Machine-learning estimates, not calculations

α-Al2O3 (R-3c), Ca_Al-Na_Al complex | estimated HSE06 | binding energy associated with Ca_Al(0) + Na_Al(+1) → Ca_Al–Na_Al(+1): 1.21 eV
α-quartz SiO2, Cu atom at an interstitial site next to interstitial Cu | ML-predicted HSE06 | binding energy when E_F lies at the conduction band's bottom: 0.05 eV
monoclinic ZrO2 (P21/c), nearest-neighbor pair of interstitial C and a Ca_Zr substitution | estimated HSE06 | binding energy for Ca_Zr(-2) + C_i(-2) → Ca_Zr–C_i(-4): -0.54 eV
wurtzite GaN (P63mc), Sb atom occupying a Ga site next to Sb substituting for Ga | ML-predicted HSE06 | binding energy of the pair in charge state +3: -1.15 eV